Surrogate-model predictions

formula, space group, system, method, remark, result
θ-Al2O3, -, nearest-neighbor pair of a P_O substitution and In substituting for Al, estimated HSE06, -, binding energy (positive if they attract) (In_Al(0) + P_O(+1) → In_Al–P_O(+1)) 0.24 eV
Si-I, -, complex of an Ag atom occupying a Si site and a C interstitial, ML-predicted HSE06, -, stabilization energy of the pair in Ag_Si(0) + C_i(+1) → Ag_Si–C_i(+1) 1.38 eV
Y2O3, Ia-3, "interstitial Ar, q = 0, bixbyite", ML-predicted r2SCAN, -, migration energy 1.36 eV
"Hf0.5Zr0.5O2 in hafnia's polar orthorhombic form, with Hf and Zr in alternate (001) planes", -, substitutional Sc on the Hf sublattice next to an Y atom occupying a Zr site, estimated HSE06, -, complex binding energy with E_F at the conduction band's bottom -0.14 eV
zinc-blende AlAs, -, one Sn atom in place of a host Al atom next to substitutional Te on the As site, surrogate HSE06, -, stabilization energy of the pair in Sn_Al(+1) + Te_As(+1) + 2 e⁻ → Sn_Al–Te_As(0) 0.05 eV
zincblende GaAs, F-43m, vanadium interstitial defect complexed with a C atom occupying an As lattice site, ML-predicted hybrid DFT (HSE06), -, pair binding energy for (C_As–vanadium_i)⁰ formed from C_As⁻¹ + vanadium_i⁺¹ (positive if bound) 0.55 eV
garnet Y3Al5O12, -, "interstitial B atom, q = -1", estimated HSE06, -, hopping barrier for long-range diffusion 1.43 eV
4H-SiC, -, nearest-neighbour configuration of the N_Si substitutional defect and the S_C substitutional defect, estimated HSE06, -, pair binding energy (N_Si(0) + S_C(+1) → N_Si–S_C(+1)) 3.08 eV
wurtzite GaN, -, nearest-neighbor pair of a Zr atom occupying a Ga site and C replacing a N atom, estimated HSE06, -, binding energy (attraction positive) for C_N(0) + Zr_Ga(+1) → C_N–Zr_Ga(+1) 0.04 eV
germanium, -, C_Ge-Pd_Ge pair, ML-estimated HSE06, shallow levels aren't counted, E(0/-1) − E_VBM 0.47 eV
β-Ga2O3, C2/m, Fe substituting for Ga paired with Sr at a Ga site, ML-estimated HSE06, -, pair binding energy (Fe_Ga(0) + Sr_Ga(-1) → Fe_Ga–Sr_Ga(-1)) 0.07 eV
fluorite CeO2, -, complex of Ca in place of one Ce atom and a Te_O substitution, estimated HSE06, -, binding energy (attraction positive) for Ca_Ce(0) + Te_O(+4) → Ca_Ce–Te_O(+4) 2.99 eV
HfO2, -, "Ag in interstitial configuration [+2], polar orthorhombic", ML-r2SCAN, -, energy barrier for diffusion (excluding formation) 1.71 eV
bixbyite In2O3, Ia-3, C replacing an O atom next to a vacant In site, estimated HSE06, shallow levels aren't counted, transition level for +3/+2 relative to the VBM 2.21 eV
zinc-blende CdTe, F-43m, Ge at a Cd site beside Br at a Te site, ML-HSE06, shallow levels aren't counted, (+3/+1) level measured from the valence band maximum 0.26 eV
BN, F-43m, substitutional Se on the N sublattice beside a B atom occupying a N site, ML-predicted HSE06, shallow levels aren't counted, "0/-1 level, VBM-referenced 3.3 eV"
"SiGe, ordered as zinc blende (the real alloy is random)", -, substitutional In on the Ge sublattice paired with a K atom at an interstitial site, ML-HSE06, -, binding energy for In_Ge(-1) + K_i(+1) → In_Ge–K_i(0) 0.51 eV
α-quartz SiO2, -, Ca-on-Si substitution immediately neighbouring substitutional B on the Si site, ML-estimated HSE06, shallow levels aren't counted, +2/+1 ionization level above the VBM 0.13 eV
monoclinic ZrO2, -, one K atom in an interstitial position and Ba substituting for Zr side by side, surrogate HSE06, shallow levels aren't counted, energy of the +1/-1 transition above the valence band top 1.45 eV
zinc-blende GaSb, -, one N atom in an interstitial position and Ga substituting for Sb side by side, ML-HSE06, -, E_B (neutral) 1.44 eV
zinc-blende InP, -, F on the P site paired with O at a P site, estimated HSE06, shallow levels aren't counted, ε(+2/+1) measured down from the conduction band edge 0.77 eV
cuprite Cu2O, -, interstitial P with charge -1, estimated r2SCAN, -, long-range migration barrier 0.76 eV
zinc-blende ZnSe, -, substitutional boron on the zinc sublattice paired with a V_Se vacancy, ML-predicted HSE06, shallow levels aren't counted, (+3/+1) level measured from the valence band maximum 1.02 eV
wurtzite AlN, -, Mg on Al's site next to Ta on Al's site, ML-predicted HSE06, -, binding energy (positive if they attract) (Fermi level at the conduction band's bottom) -0.12 eV
wurtzite ZnO, -, La_Zn with a neighbouring V_Zn with charge -1, ML-predicted r2SCAN, -, hopping barrier for long-range diffusion 1.61 eV
beta-Si3N4, -, substitutional Ge on the Si sublattice paired with Sn substituting for Si, ML-estimated HSE06, -, binding energy for E_F pinned at the valence band's top -0.09 eV
TiC, -, "Sn_C bound to a nearest-neighbour C vacancy, rock-salt", ML-estimated r2SCAN, -, activation energy for migration 5.38 eV
MgO, Fm-3m, Cl_O-H_i complex, ML-HSE06, -, binding energy (positive if they attract) (between neutral defects) 3.16 eV
quartz-type GeO2, -, one Te atom in place of a host O atom with the Fe interstitial as its nearest neighbour, ML-predicted HSE06, shallow levels aren't counted, "+5/+4 level, VBM-referenced 0.06 eV"
CuAu-type InGaAs2, -, "Be_Ga-Cd_Ga complex, an ordered alloy", estimated HSE06, shallow levels aren't counted, energy of the -1/-2 transition above the valence band top 0.21 eV
2H-MoS2, -, Si_S-Co_i pair, estimated HSE06, -, charge-conserving binding energy for Si_S(0) + Co_i(+1) → Si_S–Co_i(+1) 0.52 eV
anatase (TiO2), -, P on O's site next to a vacancy of O, surrogate HSE06, -, binding energy of the +1 complex 0.42 eV